Machine-learning estimates, not calculations

At the ML-r²SCAN+rVV10 level, V (110)/anti-CdI2-structured Ta2C (01−12) (remark: this method has passed no lab check, and failed one on pairs that react) shows a work of separation of 4.63 J/m².

At the ML-r²SCAN+rVV10 level, a TiRe (111)/RbTmO2 (10-14) stack (remark: this method failed a lab check: work of separation) shows a work of separation of 1.68 J/m².

According to ML-r²SCAN+rVV10, a Pd5B2 (201)/Ni3C (01-12) stack has a work of separation of 4.09 J/m².

According to ML-r²SCAN+rVV10, R-3m RbHoS2(0001) on I4/mcm AgAuF4(112) has a work of separation of 0.79 J/m².

At the ML-r²SCAN+rVV10 level, AgMg (110)/rock salt-structured LiCl (110) (remark: this method failed a lab check: a work of adhesion's change between two substrates) shows a work of separation of 0.38 J/m².

According to ML-r²SCAN+rVV10, P63/mmc Ti2GaC(0001) on I4/m Ga2Te5(100) (remark: this method failed a lab check: work of separation) has a work of separation of 2.83 J/m².

At the ML-r²SCAN+rVV10 level, an Ir (111)/La2O2S (0001) stack (remark: this method failed a lab check: work of separation) shows a work of separation of 1.4 J/m².

At the ML-r²SCAN+rVV10 level, Fm-3m Fe3Al(110) on I-4 Zr3Te(101) shows a work of separation of 2.5 J/m².

According to ML-r²SCAN+rVV10, an Ag (100)/PtCoO2 (0001) stack has a work of separation of 3.74 J/m².

At the ML-r²SCAN+rVV10 level, RuAl (110)/Hf-terminated orthorhombic perovskite-structured SrHfO3 (010) (remark: this method failed a lab check: a work of adhesion's change between two substrates) shows a work of separation of 1.56 J/m².

At the ML-r²SCAN+rVV10 level, a V3Ge (110)/LaMg3 (111) stack shows a work of separation of 2.84 J/m².

According to ML-r²SCAN+rVV10, an YB2 (11-20)/UO3 (100) stack (remark: this method failed a lab check: work of separation) has a work of separation of 2.7 J/m².

At the ML-r²SCAN+rVV10 level, a Ru (0001)/Mo3Si (110) stack shows a work of separation of 5.14 J/m².

At the ML-r²SCAN+rVV10 level, a HfRu (110)/BaAgSb (10-10) stack (remark: this method failed a lab check: work of separation) shows a work of separation of 1.48 J/m².

According to ML-r²SCAN+rVV10, a Ni3P (100)/HfS2 (0001) stack (remark: this method failed a lab check: work of separation) has a work of separation of 1.06 J/m².

According to ML-r²SCAN+rVV10, Pnnm FeSe2(010) on I4/mmm Ca4Sb2O(001) has a work of separation of 0.72 J/m².

At the ML-r²SCAN+rVV10 level, a Ti (0001)/Na (110) stack shows a work of separation of 1.34 J/m².

At the ML-r²SCAN+rVV10 level, an Au (110)/cubic CdS (111)A stack (remark: this method failed a lab check: work of separation) shows a work of separation of 1.25 J/m².

According to ML-r²SCAN+rVV10, a ZrGe (010)/CoSi (100) stack has a work of separation of 2.95 J/m².

According to ML-r²SCAN+rVV10, a LiF (100)/AlInP2 (100) [zincblende (110)] stack has a work of separation of 0.31 J/m².

At the ML-r²SCAN+rVV10 level, P-421c Pd4S(110) on Pm-3m VIr3(110) shows a work of separation of 4.81 J/m².

According to ML-r²SCAN+rVV10, Im-3m Ta(110) on P-62m CaAgP(10-10) (remark: this method failed a lab check: work of separation) has a work of separation of 3.13 J/m².

According to ML-r²SCAN+rVV10, a PrMg (110)/InN (11-20) stack (remark: this method failed a lab check: work of separation) has a work of separation of 2.44 J/m².

According to ML-r²SCAN+rVV10, CuPd(110) on MgF2(110) (rutile structure) (remark: this method failed a lab check: a work of adhesion's change between two substrates) has a work of separation of 0.61 J/m².

According to ML-r²SCAN+rVV10, a Na (100)/TaAs (101) stack has a work of separation of 1.48 J/m².

At the ML-r²SCAN+rVV10 level, P4/mcc TaTe4(100) on I4/mmm NbPd3(101) shows a work of separation of 2.45 J/m².

According to ML-r²SCAN+rVV10, an YScO3 (110)/Si2N2O (110) stack has a work of separation of 2.56 J/m².

According to ML-r²SCAN+rVV10, Be (0001)/fluorite-structured CeO2 (110) (remark: this method failed a lab check: a work of adhesion's change between two substrates) has a work of separation of 1.24 J/m².

According to ML-r²SCAN+rVV10, Fm-3m YP(100) on Cmcm LaRh(010) has a work of separation of 1.47 J/m².

At the ML-r²SCAN+rVV10 level, a HoRh (110)/GaPO4 (0001) stack (remark: this method failed a lab check: work of separation) shows a work of separation of 2.86 J/m².

According to ML-r²SCAN+rVV10, a TiB (001)/ZnTe (100) stack (remark: this method failed a lab check: work of separation) has a work of separation of 2.12 J/m².

According to ML-r²SCAN+rVV10, a CoSi (110)/Ni2Si (001) stack has a work of separation of 3.53 J/m².